Estimated by a model fitted to DFT

Task: estimate the surrogate r2SCAN+rVV10 result for tetragonal BiOCl(001) on an orthorhombic AlInN2(010) [wurtzite (10-10)] substrate.
Answer: work of separation 0.43 J/m²

Q: What does surrogate r2SCAN+rVV10 give for Fm-3m Ir(100) on Fm-3m LaN(100) (remark: this method failed a lab check: work of separation)?
A: The work of separation is 2.83 J/m².

Q: What does surrogate r2SCAN+rVV10 give for cubic La(111) on a monoclinic Cu2SiS3(010) substrate (remark: this method failed a lab check: work of separation)?
A: The work of separation is 2.33 J/m².

Q: What does surrogate r2SCAN+rVV10 give for Cmcm CaAg(010) on Pm-3m NiAl(110)?
A: The work of separation is 1.89 J/m².

Task: estimate the surrogate r2SCAN+rVV10 result for orthorhombic YGe3(010) on a tetragonal BaTiO3(100) substrate (remark: this method failed a lab check: work of separation).
Answer: work of separation 3.3 J/m²

Q: What does surrogate r2SCAN+rVV10 give for trigonal La2O2S(01-11) on a rhombohedral NaErS2(10-14) substrate?
A: The work of separation is 1.06 J/m².

Q: What does surrogate r2SCAN+rVV10 give for tetragonal Hf2Ge(211) on a bcc Cr(100) substrate?
A: The work of separation is 2.97 J/m².

Task: estimate the surrogate r2SCAN+rVV10 result for orthorhombic K2Se3(100) on a cubic TiPtSn(110) substrate.
Answer: work of separation 1.83 J/m²

Task: estimate the surrogate r2SCAN+rVV10 result for trigonal BeF2(10-11) on a cubic LuNiSb(110) substrate.
Answer: work of separation 1.2 J/m²

Q: What does surrogate r2SCAN+rVV10 give for P42/mnm SnO2(100) on Pa-3 MgSe2(110)?
A: The work of separation is 0.98 J/m².

Q: What does surrogate r2SCAN+rVV10 give for rock-salt TmN(100) on a tetragonal AgInSe2(110) substrate?
A: The work of separation is 0.61 J/m².

Task: estimate the surrogate r2SCAN+rVV10 result for Pm-3m LaCd(110) on P-3m1 Er2O2Se(0001) (remark: this method failed a lab check: work of separation).
Answer: work of separation 1.54 J/m²

Q: What does surrogate r2SCAN+rVV10 give for cubic TiRu(110) on a CrB-type TaB(010) substrate?
A: The work of separation is 5.27 J/m².

Task: estimate the surrogate r2SCAN+rVV10 result for CsCl-type NdZn(110) on a rhombohedral Sb2TeSe2(0001) substrate (remark: this method failed a lab check: work of separation).
Answer: work of separation 1.57 J/m²

Q: What does surrogate r2SCAN+rVV10 give for tetragonal TiAlN2(001) [rock salt (100)] on an AlB2-type ThNi2(0001) substrate?
A: The work of separation is 3.49 J/m².

Task: estimate the surrogate r2SCAN+rVV10 result for fcc Co(100) on a hexagonal SrAs(10-10) substrate (remark: this method failed a lab check: work of separation).
Answer: work of separation 2.2 J/m²

Q: What does surrogate r2SCAN+rVV10 give for monoclinic BiSe2(100) on an orthorhombic OsP2(101) substrate?
A: The work of separation is 1.54 J/m².

Q: What does surrogate r2SCAN+rVV10 give for cubic Mg2Ge(110) on a rhombohedral BiAlO3(11-20) substrate?
A: The work of separation is 1.99 J/m².

Task: estimate the surrogate r2SCAN+rVV10 result for I4/m Nb5Se4(110) on Pm-3m TbHg(100).
Answer: work of separation 1.96 J/m²

Task: estimate the surrogate r2SCAN+rVV10 result for rhombohedral RbHoO2(10-14) on a monoclinic YTaO4(010) substrate.
Answer: work of separation 0.97 J/m²

Task: estimate the surrogate r2SCAN+rVV10 result for P-3m1 Sb2Te(0001) on P63/mcm Y5Si3(0001).
Answer: work of separation 2.28 J/m²

Q: What does surrogate r2SCAN+rVV10 give for R-3m KTbS2(10-14) on Pnma LaAsTe(001)?
A: The work of separation is 0.86 J/m².

Q: What does surrogate r2SCAN+rVV10 give for rock-salt ThP(100) on a cubic SrTiO3(100) substrate (remark: this method failed a lab check: work of separation)?
A: The work of separation is 1.32 J/m².

Task: estimate the surrogate r2SCAN+rVV10 result for tetragonal FeNi(101) on a cubic KCl(100) substrate (remark: this method failed a lab check: work of separation).
Answer: work of separation 0.47 J/m²